formula & method & remark & W$_{sep}$ [J m-2] \\
\hline
I41/a SrZnF4(112) on Fm-3m PtSn2(110) & ML-r2SCAN+rVV10 & this method failed a lab check & 0.67 \\
Immm Nb$_{3}$B$_{4}$(001)/Fm-3m LiF(100) stack & ML-r2SCAN+rVV10 & this method failed a lab check & 0.59 \\
P42/mnm RuO2(110) on Fm-3m Mg2Sn(111) & ML-r2SCAN+rVV10 & this method failed a lab check & 2.16 \\
P6/mmm YSi$_{2}$(11-20)/F-43m CdS(110) stack & ML-r2SCAN+rVV10 & this method failed a lab check & 0.77 \\